Properties predicted by machine learning for real and hypothetical materials.

ZnYSbO in P4/nmm / ML-r²SCAN / static dielectric constant ε0: 27.2
AgCuS in F-43m / ML-r²SCAN+D4 / E_form: -0.05 eV atom⁻¹
Zn0.9375Mg0.0625Se/GaAs0.125P0.625Sb0.25 on GaAs(001) / ML-HSE06 with spin–orbit coupling (remark: this method failed a lab check) / valence band step from GaAs0.125P0.625Sb0.25 to Zn0.9375Mg0.0625Se: -1.04 eV
NiRe2AlB3 (130) in Cmcm / ML-r²SCAN / vacuum work function: 4.89 eV